Surrogate-model predictions

According to ML-predicted r2SCAN+rVV10, cubic silver bromide (110) with a rhombohedral Ga7Te10(01-12) overlayer has a work of separation of 0.6 J/m².